Estimated by a model fitted to DFT

Task: estimate the ML-predicted HSE06 result for the Y interstitial with charge +1 in SiC (space group F-43m) (3C).
Answer: migration barrier 2.08 eV